Surrogate-model predictions

1. monoclinic HfO2 (P21/c), Ag_Hf-Sr_Hf pair: ML-predicted HSE06 (remark: shallow levels aren't counted) thermodynamic charge transition level (0/-1) from the valence band 0.79 eV